MoPtP$_4$ in Cmce; ML-r2SCAN; cohesive energy 4.61 eV/atom
W2SbTe5 in I4mm; ML-r2SCAN+rVV10; cohesive energy 4.05 eV/atom
Be2GeS4 in Pmn21; ML-r2SCAN+rVV10; cohesive energy 4.29 eV/atom
Ga$_2$Sn in P2/c; ML-r2SCAN; cohesive energy 2.84 eV/atom
Ni2ZrAl in Fm-3m; ML-r2SCAN; cohesive energy 5.29 eV/atom
Sr$_4$PbO$_6$ in R-3c; ML-r2SCAN; cohesive energy 4.95 eV/atom
In2Ti2S7 in Pnma; ML-r2SCAN; cohesive energy 4.25 eV/atom
Ba$_2$Ca$_3$Al$_5$Ir$_3$ in P-6m2; ML-r2SCAN; cohesive energy 4.34 eV/atom
ScCsF4 in P-62m; ML-r2SCAN; cohesive energy 5.30 eV/atom
PdAgMn$_2$Ga in I-4m2; ML-r2SCAN; cohesive energy 3.50 eV/atom
Sc4CrGeS2 in P2/m; ML-r2SCAN; cohesive energy 4.97 eV/atom
Sr2CuRhGa2 in Ibam; ML-r2SCAN; cohesive energy 3.59 eV/atom
Ta$_2$Fe$_3$Cu$_5$Pd$_{18}$ in P4/mmm; ML-r2SCAN; cohesive energy 4.66 eV/atom
Zn$_2$In$_2$Ga$_3$ in C2/m; ML-r2SCAN; cohesive energy 2.24 eV/atom
Be$_7$AlS$_8$ in C2; ML-r2SCAN; cohesive energy 4.51 eV/atom
Th$_4$AlSi$_7$ in P-6m2; ML-r2SCAN; cohesive energy 5.58 eV/atom